# Machine-learning estimates for materials that may not exist (not simulated directly)

ML-r²SCAN+rVV10 gives neutral Vac_Se in monoclinic Cs2VPoSe2 (C2/m) (Se-rich conditions) a ΔEf of 3.63 eV.